Neural-network predictions for known or invented materials

In0.6875Al0.3125As0.875P0.125/In0.25Al0.1875Ga0.5625As on Al0.6875Ga0.3125Sb(110) by ML-HSE06 with spin–orbit coupling (remark: this method failed a lab check) → valence band discontinuity ΔE_v (positive if higher in In0.6875Al0.3125As0.875P0.125) -0.2 eV
junction between In0.5625Ga0.4375As0.9375P0.0625 and AlAsSb (87.5% Sb) grown on InP(001) by ML-HSE06 with spin–orbit coupling (remark: this method failed a lab check) → valence band discontinuity ΔE_v (positive if higher in In0.5625Ga0.4375As0.9375P0.0625) -0.4 eV